tricobalt boride contact on AlGaN2 (000-1) / ML-r²SCAN with HSE06 band edges (remark: this method failed a lab check) / hole barrier 2.54 eV
YPt3 contact on β-Ga2O3 (001) / ML-r²SCAN with HSE06 band edges (remark: this method failed a lab check) / hole barrier 3.88 eV
ruthenium contact on 4H-SiC (000-1) / ML-r²SCAN with HSE06 band edges (remark: this method failed a lab check) / hole barrier 1.93 eV
ZrGa contact on α-Ga2O3 (0001) / ML-r²SCAN with HSE06 band edges (remark: this method failed a lab check) / hole barrier 4.57 eV
HfSn contact on silicon (110), with P segregation / ML-r²SCAN with HSE06 band edges (remark: this method failed a lab check) / hole barrier 0.85 eV
NbPd3 contact on H-terminated diamond (111) / ML-r²SCAN with HSE06 band edges (remark: this method failed a lab check) / hole barrier 0.67 eV
MoIr contact on gallium nitride (10-10) / ML-r²SCAN with HSE06 band edges (remark: this method failed a lab check) / hole barrier 2.07 eV
TaPd2 contact on SiGe (100) / ML-r²SCAN with HSE06 band edges (remark: this method failed a lab check) / hole barrier 0.32 eV
V3Pt on BAs(110) / ML-r²SCAN with HSE06 band edges (remark: this method failed a lab check) / hole barrier 0.42 eV
ScGe on ZnS(001) / ML-r²SCAN with HSE06 band edges (remark: this method failed a lab check) / hole barrier 2.55 eV
lanthanum dihydride contact on silicon (110) / ML-r²SCAN with HSE06 band edges (remark: this method failed a lab check) / hole barrier 0.77 eV
Ag3Sn contact on SiGe (100) / ML-r²SCAN with HSE06 band edges (remark: this method failed a lab check) / hole barrier 0.25 eV